ML estimates.

ZnCuCaSi2 (No. 119), (114)-oriented surface
functional: ML-r2SCAN
surface energy per unit area: 1.19 J/m^2

Sc18MnFe8N27 (No. 12), (310)-oriented surface
functional: ML-r2SCAN
surface energy per unit area: 1.52 J/m^2

SnRu5Y2Si2 (No. 127), (211)-oriented surface
functional: ML-r2SCAN
surface energy per unit area: 1.95 J/m^2

Zr2BaO5 (No. 1), (010)-oriented surface
functional: ML-r2SCAN
surface energy per unit area: 1.03 J/m^2

TiSrTeO5 (No. 123), (001)-oriented surface
functional: ML-r2SCAN
surface energy per unit area: 0.42 J/m^2

AcIn2CsBr6 (No. 146), (01-15)-oriented surface
functional: ML-r2SCAN+rVV10
surface energy per unit area: 0.18 J/m^2

LaRuH6 (P2/c), (111) surface
functional: ML-r2SCAN
surface energy per unit area: 0.58 J/m^2

Sn2In6Sr (No. 164), (10-12)-oriented surface
functional: ML-r2SCAN
surface energy per unit area: 0.41 J/m^2

PbRh3SnTi9 (No. 44), (001)-oriented surface
functional: ML-r2SCAN+rVV10
surface energy per unit area: 1.99 J/m^2

KCs3As2O5 (No. 8), (010)-oriented surface
functional: ML-r2SCAN+rVV10
surface energy per unit area: 0.32 J/m^2

Al2MnGe (No. 136), (101)-oriented surface
functional: ML-r2SCAN
surface energy per unit area: 1.33 J/m^2

SeO (No. 70), (001)-oriented surface
functional: ML-r2SCAN+rVV10
surface energy per unit area: 0.16 J/m^2

ZnMnS2 (P-4m2), (113) surface
functional: ML-r2SCAN
surface energy per unit area: 0.68 J/m^2

TiRuAs2 (P-3m1), (10-12) surface
functional: ML-r2SCAN
surface energy per unit area: 1.20 J/m^2

Ru12Na2O25 (No. 1), (012)-oriented surface
functional: ML-r2SCAN
surface energy per unit area: 1.18 J/m^2

Cu8Sn (I4/mmm), (301) surface
functional: ML-r2SCAN
surface energy per unit area: 1.26 J/m^2